# Machine-learning estimates for known or invented materials

monolayer SnSe₂ supported on Ru(0001) by ML-r²SCAN+rVV10 => Wad (unrelaxed) 5.22 J/m²
glassy S₀.₄₆Ge₀.₂₉Te₀.₁₄Sb₀.₁₁ by ML-r²SCAN+D3 (remark: a learned potential made the glass) => form. energy -0.17 eV/atom
Lu₂Zr₂O₇ (Fd3̄m) by an ML model of an optimally tuned hybrid with spin-orbit coupling => estimated energy gap 4.96 eV
Ti₂Cu₂GeP₂O₁₂ (C2/m), at a temperature of 300 K by ML-r²SCAN+U => phonon thermal conductivity of the isotopically pure crystal 2.17 W/(m K)
Al0.25Ga0.75As0.625P0.375/In0.75Ga0.25P on InP(110) by ML-HSE06+SOC (remark: this method failed a lab check) => valence band step from In₀.₇₅Ga₀.₂₅P to Al₀.₂₅Ga₀.₇₅As₀.₆₂₅P₀.₃₇₅ 0.31 eV
KAg₃S₂ (C2/m, #12), substitutional Er on the Ag site by ML-r²SCAN with HSE06 band edges (remark: further charges may be stable; 4f levels left out) => (1+/0) CTL above the VBM 1.09 eV
CoRhTiSe4 (Cm) by ML-rev-vdW-DF2 => formation energy per atom -0.69 eV/atom
CdS0.5Se0.5/GaSb on GaSb(001) by ML-HSE06+SOC (remark: this method failed a lab check) => conduction band step from CdS₀.₅Se₀.₅ to GaSb 0.60 eV
amorphous PNdO3 on 4H-SiC by ML-r²SCAN with hybrid band edges (remark: a learned potential made the glass; this method failed a lab check; 4f levels left out) => conduction band step from 4H-SiC to PNdO₃ 2.13 eV
BeCa₂MgSi₂O₈ (P3̄), silicon-site aluminum (AlSi) by ML-DD-RSH-CAM (remark: further charges may be stable) => (0/1-) CTL above the VBM 2.90 eV
Li₂Rh (R32), (112̄3) face by ML-PBEsol => vacuum work function 3.24 eV
CuAl8W7O32 (C2) by ML-r²SCAN (remark: without LO-TO splitting) => top zone-centre optical mode 917 cm-1
tetragonal TiSb₂(101) deposited on β′-TaRu(111) by ML-r²SCAN+rVV10 (remark: this method failed a lab check) => separation work 3.39 J/m²
Ti₄AsSi₇ (I2₁2₁2₁), silicon vacancy (Vac(Si)) diffusion, path: the easiest by ML-r²SCAN on a learned potential's paths => diffusion energy barrier 0.48 eV
Ca2MgAs2 (Ibam), (010) surface by ML-r²SCAN => ionisation energy 3.67 eV
Ti₆Ir₂N (C2/m), (100) face by ML-r²SCAN => energy of adsorption of OH (r²SCAN meta-GGA) -2.63 eV
LaAl₆Zn₁₉Fe₃Ru (P2₁/m) by ML-r²SCAN => compression modulus 101 GPa
ordered Mg₀.₈Zn₀.₂O (C2/m), oxygen-site arsenic (AsO), optimal growth conditions for forming the defect by ML-r²SCAN with HSE06 band edges (remark: further charges may be stable) => midgap formation energy 6.12 eV
monolayer WSSe (Se side down) supported on Ir(100) by ML-r²SCAN+rVV10 with HSE06 band edges (remark: this method failed a lab check) => electron injection barrier 1.12 eV
tetragonal Sn(101) deposited on anti-ThCr2Si2-type La₂BiO₂(103), fit 2 by ML-r²SCAN+rVV10 (remark: this method failed a lab check) => separation work 0.84 J/m²
Pd (P6₃/mmc), Co in dilute solid solution by ML-r²SCAN+rVV10 => impurity solution energy relative to its pure element -0.13 eV
CaMgP₄O₁₂ (C2/c) by ML-r²SCAN+U => estimated energy gap 6.42 eV
film of Au(001) on AlF₃(112̄0) by ML-r²SCAN+rVV10 with HSE06 band edges => electron injection barrier 1.99 eV
Mn₃Cu₄Ni₉O₂₄ (I4/m) by ML-HSE06 => estimated energy gap 0.00 eV
Au(001) on MgF2(101) (rutile structure) by ML-r²SCAN+rVV10 with HSE06 band edges => electron injection barrier 3.82 eV
Cu(111) on CaCO3(10−14) (calcite structure) by ML-r²SCAN+rVV10 with HSE06 band edges => electron injection barrier 3.73 eV
RbNaLaYF₈ (I4̄m2) by ML-r²SCAN => formation energy per atom -3.87 eV/atom
glassy Hf₀.₃₈In₀.₃₅Ga₀.₂₇O₁.₆₉ by ML-r²SCAN+rVV10 (remark: a learned potential made the glass) => elastic modulus (E) 121 GPa
Mg₅Mo₄Re₂O₂₄ (P1̄) by ML-r²SCAN => shear elastic modulus 21.0 GPa
Ca4Ce3PuN8 (R-3m), Ce on Pu's site by ML-HSE06 (remark: further charges may be stable) => (1+/0) CTL above the VBM 0.26 eV
Zr2Ni on ZnS(001) by ML-r²SCAN with HSE06 band edges (remark: this method failed a lab check) => electron injection barrier 1.02 eV
amorphous Al₂O₃ with a HfRu metal gate by ML-r²SCAN (remark: a learned potential made the glass; this method failed a lab check) => effective workfunction Φ_eff 3.80 eV